Learned estimates of DFT results for materials that may not exist:

formula & symmetry & functional & bulk elastic modulus [GPa] \\
\hline
YBiMgSe$_4$ & No. 10 & ML-r2SCAN+rVV10 & 46.9 \\